A fitted model's guesses for possibly hypothetical materials:

With ML-r2SCAN, we obtain for MnHf3Zr2 (P-62m) a density of states at the Fermi level of 0.8 per eV per atom.